Machine-learning estimates, not calculations

Task: estimate the ML-estimated r2SCAN+rVV10 result for cubic LiCl(100) with a rhombohedral Sb₂TeSe₂(0001) overlayer.
Answer: work of separation 0.3 J/m²

Q: What does ML-estimated r2SCAN+rVV10 give for α-Ga(100) with a cubic RhSi(100) overlayer?
A: The work of separation is 1.9 J/m².

Task: estimate the ML-estimated r2SCAN+rVV10 result for P63/mmc Zr(10-11) on Fddd TiGe2(111).
Answer: work of separation 3.5 J/m²

Q: What does ML-estimated r2SCAN+rVV10 give for monoclinic BiO₂(100) with a L12 NbRh₃(110) overlayer (remark: this method failed a lab check: work of separation)?
A: The work of separation is 3.8 J/m².

Q: What does ML-estimated r2SCAN+rVV10 give for cubic ZrMo₂(110) with a monoclinic Sr₂Ru₃O₁₀(101̄) overlayer?
A: The work of separation is 5.8 J/m².

Q: What does ML-estimated r2SCAN+rVV10 give for Cu(111) on NaTaO3(001) (orthorhombic perovskite structure) (remark: this method failed a lab check: a work of adhesion's change between two substrates)?
A: The work of separation is 0.8 J/m².

Task: estimate the ML-estimated r2SCAN+rVV10 result for trigonal SrMg₂N₂(0001) with a D88 Ti₅Si₃(0001) overlayer (remark: this method failed a lab check: work of separation).
Answer: work of separation 2.3 J/m²

Task: estimate the ML-estimated r2SCAN+rVV10 result for cubic C(110) with a tetragonal Ba₂Nb₅O₉(001) overlayer (remark: this method failed a lab check: work of separation).
Answer: work of separation 2.7 J/m²

Q: What does ML-estimated r2SCAN+rVV10 give for Fm-3m Co2MnGa(110) on Fm-3m Ag(111)?
A: The work of separation is 2.6 J/m².

Task: estimate the ML-estimated r2SCAN+rVV10 result for TiO₂(101) (I4₁/amd) with a hexagonal Pt₂B(0001) overlayer (remark: this method failed a lab check: work of separation).
Answer: work of separation 1 J/m²

Task: estimate the ML-estimated r2SCAN+rVV10 result for cubic LaMg₂(100) with a fluorite-type DyH₂(111) overlayer.
Answer: work of separation 1.3 J/m²

Task: estimate the ML-estimated r2SCAN+rVV10 result for a Ti(0001) coating on ζ-Fe2N-type W₂C(111) (remark: this method has passed no lab check, and failed one on pairs that react).
Answer: work of separation 5.1 J/m²